Machine-learning estimates, not calculations

We ran ML-estimated HSE06 on antimony incorporated on the carbon sublattice next to chlorine incorporated on the carbon sublattice (SbC–ClC) in 4H-SiC and found that its binding energy (neutral pair from neutral constituents, positive means attraction) is 0.73 eV.
We ran ML-predicted HSE06 on manganese incorporated on the hafnium sublattice next to lanthanum incorporated on the hafnium sublattice (MnHf–LaHf) in HfO₂ [Pca2₁] (remark: shallow levels aren't counted) and found that its double donor level (2+/+) above Ev is 0.62 eV.